Surrogate-model predictions

P substituting for Al and S on the N sublattice side by side in w-AlN was studied in ML-predicted HSE06 (remark: shallow levels aren't counted), where its +1/-1 level relative to the VBM equals 4.3 eV.
Al on Si's site next to Pd on Si's site in diamond cubic Si in Fd-3m was studied in ML-estimated HSE06, where its fixed-charge binding energy (q = -1) equals 0.58 eV.
Within ML-HSE06, a nearest-neighbor pair of interstitial Be and a missing Ga atom in crystalline InGaZnO4, with Ga and Zn ordered in rows is found to have an association energy for v_Ga(-3) + Be_i(+2) → v_Ga–Be_i(-1) of 4.34 eV.
Sn in interstitial configuration with charge 0 in wurtzite ZnO was studied in surrogate r2SCAN, where its diffusion barrier equals 0.86 eV.